Estimates for ideal, clean interfaces

Calculations on a nickel(001) coating on fluorite-type barium fluoride (110) with surrogate r2SCAN+rVV10 (remark: this method failed a lab check: a work of adhesion's change between two substrates) yield a work of separation of 0.59 J/m².
Calculations on Fd-3m LaNi2(100) on C2/c Ta6S(10-1) with surrogate r2SCAN+rVV10 yield a work of separation of 3.24 J/m².
With surrogate r2SCAN+rVV10, we obtain for Pnma PdSi(101) on R-3m RbSmSe2(10-11) (remark: this method failed a lab check: work of separation) a work of separation of 0.61 J/m².
Calculations on a platinum(001) coating on fluorite-type cadmium fluoride (111) with surrogate r2SCAN+rVV10 (remark: this method failed a lab check: a work of adhesion's change between two substrates) yield a work of separation of 0.73 J/m².
With surrogate r2SCAN+rVV10, we obtain for Fm-3m NaH(100) on Pm-3m PbTiO3(110) a work of separation of 0.8 J/m².
Calculations on a LaRu2(100)/aluminum phosphide (100) stack with surrogate r2SCAN+rVV10 (remark: this method failed a lab check: work of separation) yield a work of separation of 3.61 J/m².
Calculations on a VRh3(100)/ditungsten boride (001) stack with surrogate r2SCAN+rVV10 yield a work of separation of 6.7 J/m².
Calculations on a silicon(100)/Sr2In2O5(100) stack with surrogate r2SCAN+rVV10 yield a work of separation of 3.05 J/m².
Calculations on Pa-3 RuS2(100) on Fm-3m K2Te(110) with surrogate r2SCAN+rVV10 yield a work of separation of 0.58 J/m².
With surrogate r2SCAN+rVV10, we obtain for a copper(110)/niobium iron antimonide (110) stack (remark: this method failed a lab check: work of separation) a work of separation of 3.09 J/m².
With surrogate r2SCAN+rVV10, we obtain for a niobium-tin(100)/SrZnF4(001) stack (remark: this method failed a lab check: work of separation) a work of separation of 1.31 J/m².
With surrogate r2SCAN+rVV10, we obtain for a LuRh2(110)/gold(100) stack a work of separation of 3.45 J/m².